Properties predicted by machine learning for possibly hypothetical materials (not first-principles results).

## HfZnZr (space group P4/nmm, #129)
ML-DFT-r2SCAN results
longitudinal acoustic velocity: 4.30 km/s